Predictions of a model fitted to DFT for known or invented materials:

With ML-r2SCAN+rVV10, we obtain for 1L-SnO supported on Mo (110) a unrelaxed work of separation of 1.73 J/m². With ML-r2SCAN+rVV10, we obtain for 1L-InSe supported on NiTe2 a unrelaxed work of separation of 0.27 J/m². Calculations on monolayer α-In2Se3 (octahedral In down) on Pd(111) with ML-r2SCAN+rVV10 yield a unrelaxed work of separation of 1.64 J/m². Calculations on 1L-PtSe2 supported on Rh (111) with ML-r2SCAN+rVV10 yield a unrelaxed work of separation of 1.84 J/m². With ML-r2SCAN+rVV10, we obtain for monolayer MoS2 on Pt(110) a unrelaxed work of separation of 1.75 J/m². With ML-r2SCAN+rVV10, we obtain for 1L-HfSe2 supported on NbC (100) a unrelaxed work of separation of 0.84 J/m². With ML-r2SCAN+rVV10, we obtain for 1L-GeSe supported on Mo (111) a unrelaxed work of separation of 4.47 J/m². With ML-r2SCAN+rVV10, we obtain for 1L-Bi2Te3 supported on Ir (111) a unrelaxed work of separation of 1.63 J/m². With ML-r2SCAN+rVV10, we obtain for 1L-PbI2 supported on RuO2 (110) a unrelaxed work of separation of 0.29 J/m². Calculations on 1L-BiOBr supported on Rh (100) with ML-r2SCAN+rVV10 yield a unrelaxed work of separation of 0.76 J/m². With ML-r2SCAN+rVV10, we obtain for monolayer α-In2Se3 (tetrahedral In down) on Sn(100) a unrelaxed work of separation of 0.30 J/m². Calculations on 1L-SnO supported on TaSe2 with ML-r2SCAN+rVV10 yield a unrelaxed work of separation of 0.25 J/m². With ML-r2SCAN+rVV10, we obtain for 1L-h-BN supported on TiS2 a unrelaxed work of separation of 0.27 J/m². Calculations on 1L-Sb2Te3 supported on Ti2CCl2 with ML-r2SCAN+rVV10 yield a unrelaxed work of separation of 0.22 J/m². Calculations on 1L-WS2 supported on ZrTe2 with ML-r2SCAN+rVV10 yield a unrelaxed work of separation of 0.27 J/m². With ML-r2SCAN+rVV10, we obtain for 1L-WS2 supported on Ta (111) a unrelaxed work of separation of 1.60 J/m². Calculations on 1L-MoSe2 supported on Cu (111) with ML-r2SCAN+rVV10 yield a unrelaxed work of separation of 0.91 J/m². Calculations on 1L-WSe2 supported on NbS2 with ML-r2SCAN+rVV10 yield a unrelaxed work of separation of 0.36 J/m². Calculations on 1L-BiOCl supported on Ti3C2Cl2 with ML-r2SCAN+rVV10 yield a unrelaxed work of separation of 0.21 J/m². Calculations on 1L-PtTe2 supported on Cd (0001) with ML-r2SCAN+rVV10 yield a unrelaxed work of separation of 0.57 J/m². With ML-r2SCAN+rVV10, we obtain for 1L-Sb2Te3 supported on Ca2N a unrelaxed work of separation of 2.02 J/m². Calculations on 1L-WS2 supported on Ni (110) with ML-r2SCAN+rVV10 yield a unrelaxed work of separation of 1.48 J/m². Calculations on 1L-WSSe (Se side down) supported on V (110) with ML-r2SCAN+rVV10 yield a unrelaxed work of separation of 1.49 J/m². With ML-r2SCAN+rVV10, we obtain for monolayer WSi2N4 on Ag(100) a unrelaxed work of separation of 0.43 J/m².